Output of a DFT surrogate for possibly hypothetical materials (not simulated directly)

[ML-HSE06 with spin–orbit coupling] ZnxCd1−xSe (x = 0.6875)–AlxGa1−xAs (x = 0.6875) heterointerface, strained to Zn0.875Cd0.125Se (001) (remark: this method failed a lab check): conduction-band edge of Al0.6875Ga0.3125As above that of Zn0.6875Cd0.3125Se = 0.59 eV
[ML-HSE06 with spin–orbit coupling] GaAs–InxAl1−xAs (x = 0.5625) heterointerface, strained to InAs0.75P0.25 (001) (remark: this method failed a lab check): conduction-band edge of In0.5625Al0.4375As above that of GaAs = 0.32 eV
[ML-HSE06 with spin–orbit coupling] ZnSe–ZnxMg1−xSe (x = 0.875) heterointerface, strained to Si (001) (remark: this method failed a lab check): conduction-band edge of Zn0.875Mg0.125Se above that of ZnSe = 0.01 eV
[ML-HSE06 with spin–orbit coupling] InAs1−xPx (x = 0.4375)–In0.6875Al0.3125As0.875Sb0.125 heterointerface, strained to InAs (001) (remark: this method failed a lab check): conduction-band edge of In0.6875Al0.3125As0.875Sb0.125 above that of InAs0.5625P0.4375 = 0.18 eV
[ML-HSE06 with spin–orbit coupling] AlxGa1−xP (x = 0.5625)–Si0.71875Ge0.1875Sn0.09375 heterointerface, strained to Si (001) (remark: this method failed a lab check): conduction-band edge of Si0.71875Ge0.1875Sn0.09375 above that of Al0.5625Ga0.4375P = -0.14 eV
[ML-HSE06 with spin–orbit coupling] MgS1−xSex (x = 0.625)–In0.3125Al0.375Ga0.3125As heterointerface, strained to In0.375Al0.625As (001) (remark: this method failed a lab check): conduction-band edge of In0.3125Al0.375Ga0.3125As above that of MgS0.375Se0.625 = -0.52 eV
[ML-HSE06 with spin–orbit coupling] InxAl1−xP (x = 0.5625)–In0.125Al0.625Ga0.25P heterointerface, strained to GaAs (110) (remark: this method failed a lab check): conduction-band edge of In0.125Al0.625Ga0.25P above that of In0.5625Al0.4375P = -0.07 eV
[ML-HSE06 with spin–orbit coupling] AlxGa1−xSb (x = 0.9375)–Zn0.125Mg0.875S0.0625Te0.9375 heterointerface, strained to GaSb (001) (remark: this method failed a lab check): conduction-band edge of Zn0.125Mg0.875S0.0625Te0.9375 above that of Al0.9375Ga0.0625Sb = 0.14 eV